Note: every value here is a machine-learned estimate of the named method's result; none was calculated or measured. Some random noise has been added.

Within the estimated HSE approximation, the complex binding energy for neutral pair from neutral constituents (energy released on pairing) for the complex formed by W substituting for Ge and Be substituting for Si in zinc-blende Si₀.₅Ge₀.₅ (F4̄3m, modeled as an ordered alloy) takes the value 0.3 eV.
The stepwise interstitial binding energy for the complex formed when Zn at an interstitial site joins a monovacancy with two N substituted in its first shell in diamond cubic Si (remark: all defects neutral), according to estimated HSE, is about 3.5 eV.
In estimated HSE, the binding energy Eb (positive if bound) for neutral defects associated with Ag on Ge's site next to interstitial Pd in diamond-cubic Ge (Fd-3m) is 1.52 eV.
For the capture energy (drop in energy on adding one neutral interstitial to the neutral cluster) of an interstitial Ti atom attached to the N3V complex in diamond-cubic Ge (Fd-3m, no. 227), estimated HSE yields 3.8 eV.
Estimated HSE predicts the binding energy of the complex for neutral defects (positive means attraction) for the Ca–Ca complex (Ca$_\text{Ge}$–Ca$_\text{Ge}$) in zinc-blende SiGe (F$\bar{4}$3m, an ordered alloy) to be about 1.8 eV.
The neutral-interstitial binding energy that estimated HSE assigns to the complex formed when a single Ti interstitial joins a vacancy with one Be on neighbouring lattice sites in diamond cubic Si (Fd-3m) is 3.2 eV.
Within estimated HSE, the E_b (positive if bound) for neutral pair from neutral constituents for an In-for-Ge substitution paired with a Pd-for-Ge substitution in zinc-blende SiGe (compositionally ordered alloy) comes to 0.44 eV.
With exchange and correlation described by estimated HSE, the interstitial trapping energy for the Fe interstitial trapped by a complex of one vacancy and three Se on adjoining lattice sites in diamond-cubic Ge (Fd-3m) (remark: all defects neutral) is 2.6 eV.
The entry for Re_Ge–Ni_Si in zinc-blende SiGe (ordered arrangement of the alloy atoms) records the estimated HSE E_bind (neutral pair from neutral constituents, positive if bound) as 0.9 eV.
For the vacancy-dopant cluster SiAs2V in Ge (germanium), the total neutral-cluster binding energy expected from estimated HSE is 3.0 eV.
Using estimated HSE, we find that the interstitial detachment energy (cost of moving the added interstitial far from the cluster, all species neutral) for one Mn atom in an interstitial position bound to a monovacancy with three Mg substituted in its first shell in diamond-cubic germanium is 2.39 eV.
For Mo on a lattice site complexed with W in an interstitial position in diamond-cubic Ge (Fd3̄m), the estimated HSE E_b for neutral pair from neutral constituents (> 0 is attractive) is 2.03 eV.
Estimated HSE | a dopant-vacancy complex of composition SSbV in diamond-cubic germanium (Fd-3m) (remark: all defects neutral) | cumulative binding energy | 3.81 eV
Evaluating the incremental binding energy (separate cluster and interstitial minus the combined complex, all neutral) for the Ru interstitial held at a single Te2V defect in diamond-cubic germanium with estimated HSE gives 2.17 eV.
When a defect pair of an Al substitutional and a Sb substitutional in diamond cubic silicon is treated with estimated HSE, the E_b for neutral pair from neutral constituents (isolated defects minus complex) is 1.66 eV.
For a pair made of the Ta interstitial and Ba substituting for Ge (Ta(i)–Ba(Ge)) in zinc blende SiGe (F-43m, compositionally ordered alloy), we find the estimated HSE association energy for neutral defects (positive means attraction) to be 2.82 eV.
We report the estimated HSE trapping energy (energy released when the neutral cluster binds one more neutral interstitial) for the complex formed when the C_i defect joins a vacancy decorated with one C on adjacent substitutional sites in diamond cubic Si (Fd-3m) as about 4.9 eV.
